Machine-learning estimates, not calculations

## R-3m Bi3Se4(0001)/P63mc ZnS(10-10) [4H polytype] interface
estimated r²SCAN+rVV10 results
remark: this method failed a lab check: work of separation
work of separation: 0.2 J/m²

## Mg(0001) on KBr(001) (rock salt structure)
estimated r²SCAN+rVV10 results
remark: this method failed a lab check: a work of adhesion's change between two substrates
work of separation: 0.2 J/m²